Read every value below as a machine-learned estimate of what the stated method would give, not as a calculation or measurement. Some random noise has been added.

In the ML-r2SCAN description of the In_Si substitutional defect located at the Si(001)/YGa6 (relaxed from COD 1523759) boundary (remark: an idealized interface), the segregation energy (energy change on moving the dopant from inside the semiconductor to its most stable interface site) is -1.4 eV.
[ML-r2SCAN] The interfacial segregation energy for Cu on Si(111) with interstitial S at the interface (remark: an idealized interface) is about -1.06 eV.
If ML-r2SCAN is used for the Yb (fcc)/SiGe(110) interface with the Pd interstitial (remark: an idealized interface), the resulting dopant segregation energy (best interface site relative to the semiconductor interior, negative if the interface is preferred) is -1.9 eV.
Applied to the Sb_Ge substitutional defect at the junction of MoSi2 (MoSi2 type) and Ge(111) (remark: an idealized interface), ML-r2SCAN gives the segregation energy (final minus initial energy as the dopant leaves the semiconductor interior for the best interface site) as -0.9 eV.
Estimated best-site segregation energy (interface minus semiconductor interior) for Sb on a host lattice site sitting between the V3Ge film and the SiGe(001) surface (remark: an idealized interface) (ML-r2SCAN): -1.6 eV.
Based on ML-r2SCAN, the segregation energy per atom (most stable interface position minus a position inside the semiconductor) for the Te-on-Si substitution sitting between the amorphous Al2Hf2O7 film and the Si(001) surface (remark: an idealized interface; a learned potential made the glass) is estimated at -0.7 eV.
The ML-r2SCAN data give the segregation energy (energy change on moving the dopant from inside the semiconductor to its most stable interface site) for substitutional Zn on the Si site placed at the ScNiGa2-on-Si(001) interface (remark: an idealized interface) as about -1.84 eV.
For a system consisting of substitutional P at the BaGe/Si(001) interface (remark: an idealized interface), the ML-r2SCAN bulk-to-interface segregation energy is -1.4 eV.
At the ML-r2SCAN level, the best-site segregation energy for In on the Si sublattice at the interface of SiGe(001) with an overlayer of Hf2Ga (remark: an idealized interface) is -1.6 eV.
For a system consisting of the PdTe (relaxed from COD 1538227)/Si(111) interface with interstitial W (remark: an idealized interface), the ML-r2SCAN solute segregation energy (energy with the dopant at its preferred interface site less that with it in the semiconductor) is -1.7 eV.
Going by ML-r2SCAN, the interfacial segregation energy (energy at the preferred interface site, taking the semiconductor interior as zero) for an extra O atom between lattice sites sitting between the Au film and the Si(111) surface (remark: an idealized interface) should be -0.2 eV.
With exchange and correlation described by ML-r2SCAN, the segregation energy (minimum dopant energy over interface sites minus its energy within the semiconductor) for an interface between PdCu3 (relaxed from COD 5910109) and SiGe(110) containing the Sb_Si substitutional defect (remark: an idealized interface) is -0.9 eV.
Here the bulk-to-interface transfer energy (dopant energy at the best interface site minus that in the semiconductor) for substitutional Sn at the interface of Ge(110) with an overlayer of HfGe (remark: an idealized interface) is given by ML-r2SCAN as about -0.4 eV.
